K2LiScBr6 (Fm-3m) by ML-HSE06 => predicted band gap 4.33 eV
TlAgSe2 (I2_13) by ML-HSE06 => predicted band gap 0.08 eV